Ag (elemental silver) [Fm-3m], dilute limit of P doping | ML-r²SCAN | solution energy relative to the elemental solute: 0.77 eV